Estimated by a model fitted to DFT

## wurtzite BeO, Ru in interstitial configuration in the +2 charge state
ML-HSE06 results
activation energy for migration: 2.25 eV

## ZnTe (F-43m), hafnium migration by the vacancy mechanism, zinc-blende, on Zn's site, paired with a vacancy of Zn, charge -2
surrogate HSE06 results
kinetic barrier to long-range diffusion: 1.57 eV

## Cu2O (Pn-3m), Ti_i with charge +4, cuprite
surrogate r2SCAN results
diffusion barrier: 0.83 eV

## SnO2 (P42/mnm), Ba on Sn moving with a neighbouring V_Sn with charge -6, rutile
estimated HSE06 results
migration barrier: 3.28 eV

## BN (P63/mmc), Ru migration by the interstitial mechanism, hexagonal, charge +1
ML-HSE06 results
hopping barrier for long-range diffusion: 0.48 eV

## zinc-blende GaP, W_Ga bound to a nearest-neighbour Ga vacancy [-2]
surrogate r2SCAN results
activation energy for migration: 2.34 eV

## germanium, diffusing Sn interstitials with charge +1
surrogate r2SCAN results
diffusion barrier: 1.18 eV

## Y2O3, Cu_int in charge state +2, bixbyite
estimated r2SCAN results
diffusion barrier: 0.87 eV

## SiC, interstitial Ti atom carrying total charge 0, 3C
ML-estimated r2SCAN results
kinetic barrier to long-range diffusion: 2.24 eV

## LiTaO3, Br interstitial in charge state +3, rhombohedral
ML-predicted r2SCAN results
migration barrier: 1.82 eV

## ZnO (P63mc), vanadium migration by the interstitial mechanism, wurtzite, charge +5
ML-predicted DFT-r2SCAN results
migration barrier: 1.65 eV

## ZrO2 (P42/nmc), W atom at an interstitial site in charge state +2, tetragonal
surrogate r2SCAN results
diffusion barrier: 2.51 eV

## C, Zn_C-V_C pair, q = 0, diamond-cubic
surrogate r2SCAN results
rate-limiting migration barrier: 8.59 eV

## La2O3, Si(i) in charge state +2, hexagonal
surrogate r2SCAN results
migration enthalpy: 1.64 eV

## NiSi2 (Fm-3m), Y hopping via vacancies, fluorite-type, on Si's site, paired with a vacancy of Si
ML-r2SCAN results
hopping barrier for long-range diffusion: 2.08 eV

## CaF2 (Fm-3m), +1 state of Re on the Ca site paired with a Ca vacancy, fluorite-type
ML-predicted r2SCAN results
migration barrier: 3 eV

## GaN (P63mc), interstitial I atom, q = +1, wurtzite
ML-predicted r2SCAN results
migration barrier: 1.2 eV

## GeO2, N in interstitial configuration [-3], rutile
surrogate HSE06 results
activation energy for migration: 1.61 eV

## ZnSe (F-43m), C_Se–V_Se pair, q = 0, zinc-blende
ML-estimated r2SCAN results
migration energy: 1.95 eV

## zinc-blende GaSb, +2 state of Mo(i)
estimated r2SCAN results
diffusion barrier: 1.06 eV

## HfSiO4, mobile interstitial Re in charge state +2, zircon-type
surrogate r2SCAN results
hopping barrier for long-range diffusion: 1.23 eV

## Al2O3 (C2/m), Cr interstitial carrying total charge +1, θ-phase
ML-HSE06 results
migration barrier: 0.39 eV

## zinc-blende InP, interstitial W atom with charge +1
ML-HSE06 results
migration enthalpy: 1.07 eV

## Ga2O3 (C2/m), migration of interstitial Co, β-phase, charge +2
ML-r2SCAN results
migration barrier: 0.28 eV